Properties predicted by machine learning (not first-principles results):

| Formula | Space group | Theory | E<sub>surf</sub> [J m-2] |
|---|---|---|---|
| (01-2)-oriented TiGeCl<sub>6</sub> surface | P-1, No. 2 | ML-r2SCAN+rVV10 | 0.18 |